# Learned estimates of DFT results for materials that may not exist (not first-principles results)

A hydrogen interstitial in BaS$_3$ (No. 113) was studied in ML-HSE06 (remark: further charges may be stable), where its ε(+/0) − E$_v$ equals 0.88 eV.

Within ML-HSE06 + SOC, the Si$_{0.4375}$Ge$_{0.5625}$–Al$_{0.5}$Ga$_{0.5}$As heterointerface, (110) orientation, at the in-plane lattice constant of GaAs (remark: this method failed a lab check) is found to have a conduction band offset (second layer relative to the first layer) of 0.41 eV.

Within ML-r2SCAN+rVV10 with HSE06 band edges, antisite polonium on the selenium sublattice in Cd$_4$PoSe$_3$ (No. 160) (in the growth environment that most promotes this defect) (remark: further charges may be stable) is found to have a formation energy with the Fermi level at midgap of 0.01 eV.

Within ML-r2SCAN, MgZn4TeSe4 (I-4) is found to have a clamped-ion permittivity ε$_∞$ computed with the r2SCAN functional of 6.16.

Within ML-GW (G₀W₀@r2SCAN), ordered Rb$_2$Na$_{0.25}$Li$_{0.75}$LaBr$_6$ (No. 146) is found to have a predicted band gap E$_g$ of 6.89 eV.

SrZr9GaPd13 (P-6m2) was studied in ML-r2SCAN, where its bulk modulus K equals 131 GPa.

TcPt3 (Pm-3m) was studied in ML-r2SCAN, where its predicted band gap E$_g$ equals 0.00 eV.

Ge$_{31}$O$_{64}$As (No. 5) was studied in ML-r2SCAN, where its predicted band gap E$_g$ equals 0.14 eV.

Within ML-r2SCAN+rVV10, single-layer SnO contacted by RuAl(110) is found to have an unrelaxed W$_{sep}$ of 2.01 J m⁻².

amorphous Zr58Ta27Ti15 oxide was studied in ML-r2SCAN (remark: a learned potential made the glass), where its DC dielectric constant equals 22.9.

Ca6LaHf2Al9Pt (P4/mmm) was studied in ML-r2SCAN, where its predicted band gap E$_g$ equals 0.00 eV.

MgZrTiFeHgF13 (P21/c) was studied in ML-r2SCAN+U, where its shear modulus equals 19.5 GPa.